{"formula": "Ca2Au4ZnSn3", "sg": "P-4m2", "xc": "ML-r²SCAN", "ωp [eV]": 5.20}
{"formula": "amorphous Zr46Nb32Ta22 oxide", "xc": "ML-r2SCAN+rVV10", "remark": "a learned potential made the glass", "ΔEf [eV/atom]": -3.24}
{"formula": "Y2Ni (0001)", "sg": "P63/mmc", "xc": "ML-RPBE", "energy of carbon adsorption with the revised Perdew–Burke–Ernzerhof (RPBE) functional [eV]": 1.64}
{"formula": "1L-WSe2/TiSe2", "xc": "ML-r2SCAN+rVV10 with HSE06 band edges", "remark": "this method failed a lab check", "electron injection barrier [eV]": 1.80}
{"formula": "Fe3Ti/ZrO2 interface, interfacial oxygen 7 nm⁻²", "xc": "ML-r²SCAN", "remark": "a learned potential made the glass; this method failed a lab check", "effective metal work function [eV]": 4.19}
{"formula": "PbCoHBP2O9", "sg": "P-1", "xc": "ML-r2SCAN+U", "modulus of rigidity [GPa]": 40.5}
{"formula": "a-SiO2/a-HfO2 (oxide layer: 75% Nb + 25% Pb)", "xc": "ML-r²SCAN", "remark": "a learned potential made the glass; this method failed a lab check; the HfO2 is largely crystalline", "Vt shift [V]": -0.364}
{"formula": "Ag2HgSiTe2Se2", "sg": "C2", "case": "Ag vacancy, in the growth regime where the defect forms most readily", "xc": "ML-r2SCAN+rVV10 with HSE06 band edges", "remark": "further charges may be stable", "midgap formation energy [eV]": 0.16}